Machine-learning estimates, not calculations

Compound  Case  Functional  Remark  -1/-2 level relative to the VBM [eV]
hafnon, HfSiO4  Ta at a Hf site beside Ba on the Hf site  ML-predicted HSE06  shallow levels aren't counted  5.51